1. LaV2InFe2Ni4 in No. 187: ML-DFT-r2SCAN stiffness coefficient c11 208 GPa
2. Ge3P4 in No. 215: ML-LAK volume 20.5 Å³/atom
3. CaMg2Ir3 in P6/mmm: ML-DFT-r2SCAN imaginary dielectric function ε2 (interband only) at 1.5 eV 29.9
4. Mg2BiO2(AsO4) in No. 36: ML-DFT-r2SCAN highest polar longitudinal optical phonon frequency 915 cm^-1
5. Na2Be6Ru2P2O17 in No. 194: ML-DFT-r2SCAN Curie-Weiss temperature θCW -100 K
6. ZrNiSn (zirconium nickel stannide) in No. 189: ML-DFT-r2SCAN max. plasma freq. 2.43 eV
7. In23MoAs7Te24Se in Cm: ML-r²SCAN+rVV10 energy change from FM to the most stable non-FM ordering -2 meV per magnetic atom
8. MgAl2SbO6 in R3: ML-r²SCAN+U minimum phonon thermal conductivity 2.02 W/mK